Surrogate-model predictions

{"formula": "4H-SiC", "sg": "P63mc", "case": "Pt at a site normally held by C and the Mn_Si substitutional defect side by side", "xc": "estimated HSE06", "pair binding energy at total charge +1 [eV]": 1.84}
{"formula": "HfZrO4", "sg": "Pc", "case": "Be_Zr-N_O complex, an ordered alloy", "xc": "ML-estimated HSE06", "fixed-charge binding energy for Be_Zr(-2) + N_O(+3) → Be_Zr–N_O(+1) [eV]": 3}
{"formula": "fluorite CaF2", "case": "interstitial C beside La replacing a Ca atom", "xc": "estimated HSE06", "association energy for La_Ca(0) + C_i(-1) → La_Ca–C_i(-1) [eV]": 0.87}
{"formula": "β-Si3N4", "case": "nearest-neighbor pair of substitutional Y on the Si sublattice and substitutional Fe on the Si sublattice", "xc": "ML-HSE06", "binding energy (Fermi level at the conduction band's bottom) [eV]": -0.95}